ML estimates (not simulated directly):

## amorphous HfO₂-Al₂O₃-Ta₂O₅ (molar ratio 73.4:13.9:12.7)
ML-r²SCAN+rVV10 results
remark: a learned potential made the glass
Young's modulus: 141 GPa

## Ta₃N₅(110)–Re(0001) interface
ML-r²SCAN+rVV10 results
remark: this method failed a lab check
W_sep: 2.32 J m-2

## O₄PtZr (P4̄2₁m, No. 113), B_Zr defect, under the most favorable growth conditions for the defect
ML-r²SCAN with HSE06 band edges results
remark: further charges may be stable
formation energy ΔE_f with the Fermi level at the center of the bandgap: 2.18 eV

## N₅PSi₂Zn (P2₁, No. 4)
ML-r²SCANh results
ε_inf: 4.03

## CaCr₂O₄ (Pmma, No. 51), (221) surface plane, from the bulk band edges
ML-r²SCAN+U results
VBM depth below vacuum: 5.31 eV

## AcBiS₄Tl₂ (P2/m, No. 10)
ML-r²SCAN and r²SCAN+rVV10 results
static dielectric constant κ: 52.0

## I₅IrSn (P2₁, No. 4), (102) surface plane
ML-r2SCAN results
surface energy per unit area: 0.07 J m-2

## amorphous La49Al28Hf23 oxide
ML-r²SCAN+rVV10 results
remark: a learned potential made the glass
Young's modulus: 100 GPa